formula, symmetry, method, lead of parallel spins over the best other order [meV per magnetic atom]
monoclinic Ge7Mn4O4S24SnSr8, #8, ML-r²SCAN, -19